# Approximate values from a learned model for possibly hypothetical materials (not calculations)

1. Nb2In3Br9(10-12) surface in P63/mmc, from the bulk band edges: ML-HSE06 IP 5.33 eV
2. MoV5Ta2Li4O16(010) surface in Cmmm, from the bulk band edges: ML-HSE06 IP 4.41 eV
3. La4Tl2O4Te3(100) surface in I4/mmm, from the bulk band edges: ML-HSE06 IP 3.84 eV
4. Te2S5(011) surface in P2/c, from the bulk band edges: ML-HSE06 IP 5.74 eV
5. MnSiF3(001) surface in P-4, from the bulk band edges: ML-r2SCAN+U IP 5.58 eV
6. ordered Mg0.875Hg0.125P2(2-1-13) surface in R3, from the bulk band edges: ML-HSE06 IP 5.61 eV
7. Ca4MgS5 in Immm, (011) surface, from the bulk band edges: ML-r²SCAN IP 5.21 eV
8. CaNi2MoC9N10 in I4/mcm, (211) surface, from the bulk band edges: ML-r²SCAN IP 5.47 eV
9. AgScS2 in R3m, (11-20) surface, from the bulk band edges: ML-r²SCAN IP 5.72 eV
10. ordered ZnTe0.5S0.5(10-11) surface in R3m, from the bulk band edges: ML-HSE06 IP 5.51 eV
11. Ba2CrNbO6 in R-3m, (0001) surface, from the bulk band edges: ML-HSE06 IP 4.08 eV
12. V7FeCu3Ni6O28 in P-1, (001) surface, from the bulk band edges: ML-HSE06 IP 7.78 eV
13. TaNi2Cu3O6(10-1) surface in C2/m, from the bulk band edges: ML-HSE06 IP 5.59 eV
14. ZnCaTeSe(20-25) surface in R3m, from the bulk band edges: ML-HSE06 IP 5.38 eV
15. RhZnF5(421) surface in C2/c, from the bulk band edges: ML-HSE06 IP 8.65 eV
16. TlCs4IBr6(001) surface in Pnna, from the bulk band edges: ML-HSE06 IP 6.33 eV